The numbers that follow are not calculations or measurements: all are machine-learned estimates of what the specified method would give. Some random noise has been added.

The estimated HSE06 binding energy (neutral pair relative to its separate neutral parts, positive if bound) for an extra C atom between lattice sites trapped at the V_O defect in SnO2 is 1.9 eV.
For a vacancy whose nearest neighbours include three Zn and one In in Si (Fd-3m), we find the estimated HSE06 vacancy-dopant cluster binding energy (amount by which the neutral cluster lies below all its isolated neutral parts) to be 6.40 eV.
With the estimated HSE06 functional, the interstitial trapping energy (energy before capture minus energy after, neutral charge states throughout) for germanium containing interstitial Ag attached to the vacancy-centred Zn3V cluster works out to 3.07 eV.
For Pd at a site normally held by Ga paired with an empty As lattice site at nearest-neighbour distance in InGaAs2, the complex binding energy (sum of the two neutral formation energies minus that of the neutral pair) at the estimated HSE06 level of theory is about 0.9 eV.
Next is S on a host lattice site in the interfacial region of YAu/Si(110) (remark: an idealized interface), where estimated r2SCAN puts the segregation energy at about -3.37 eV.
Estimated r2SCAN | a film of Co(0001) on corundum-type In2O3(11-20) with a sheet density of 9.4e14 C atoms per cm² at the interface (remark: not checked against measurements) | work of separation after relaxation | about 1.93 J/m²
The estimated HSE06 prediction for the neutral binding energy (referenced to the two isolated neutral defects, positive if pairing is favoured) of one Na atom in an interstitial position as a nearest neighbour of Bi at a site normally held by Ge in SiGe (F-43m) is 0.27 eV.
According to estimated r2SCAN, the segregation energy (dopant energy at the best interface site minus that inside the semiconductor) for As on a host lattice site at the Au2Ga/Ge(001) interface (remark: an idealized interface) equals about -1.2 eV.
The work of adhesion (energy per area to part the interface into relaxed surfaces, leaving the impurity where the energy is lower) for the CuAu(101)/molybdenum disilicide-type WSi2(101) junction incorporating 1.0e15 atoms/cm² of Zr (remark: this method has passed no lab check, and failed one on pairs that react), according to estimated r2SCAN+rVV10, is 3.56 J/m².
Using estimated HSE06, we find that the binding energy (drop in energy from two distant neutral defects to one neutral pair) for the O_Ge substitutional defect adjacent to the Au-on-Ge substitution in Ge (Fd-3m) is 1.32 eV.
Property: defect binding energy (pair and separate parts all uncharged, positive means bound); system: the S adatom as a nearest neighbour of substitutional Ga on the Mo site in monolayer MoSe2; estimated HSE06 value: about 0.95 eV.
